Estimates, from a fitted model

# ML-estimated band gap [eV]; ML-estimated bulk modulus [GPa]; ML-estimated heat of formation [eV per atom]; ML-estimated static dielectric constant
MnCdSe2 | 2.4 51 -0.76 9
MgAl2Se2O2 | 4.1 75 -2.26 8
Ba0.08Pb0.92Se | 0.36 50 -0.61 240
Li2KRh(CN)6 | 6.2 18.5 -0.18 5.0
AgBiMgSe3 | 0.77 47.2 -0.62 42
HfGaO4 | 5.0 225 -3.02 17
Pb0.5Sr0.5S | 1.9 51 -1.46 34
Zr0.15Mn0.85Ge2P4 | 0.8 66 -0.25 20
Li3Cr(PO4)2 | 3.4 72 -2.59 6.8
Rb0.03Li0.97AuI4 | 1.1 15.4 -0.49 10
Cd4Bi6O13 | 2.5 62 -1.23 25
K2Ga2S5 | 3.0 24.6 -1.14 8
NiRh2O4 | 1.8 190 -1.04 10
Cl3Co | 2.3 23.1 -0.87 5.4
KCdGaS3 | 3.1 31.7 -1.09 9
Sm2.28Nd0.72SbO3 | 0.9 93 -3.03 25
YCd3N3 | 1.2 120 -0.39 22
Zn3AsSe4I | 2.2 31.1 -0.57 11
Ho2(SO4)(TeO3)2 | 4.4 64 -2.30 14
TiS1.8O0.2 | 0.56 53 -1.57 69
CrCo(SbO3)2 [R3c] | 2.1 99 -1.67 15
Nd1.5Lu0.5O3 | 4.8 140 -3.77 16
BaMg0.94Zn0.06BiF [P4/nmm] | 0.8 41.5 -2.01 15
Gd0.25Bi1.75Se3 | 0.48 45.9 -0.52 70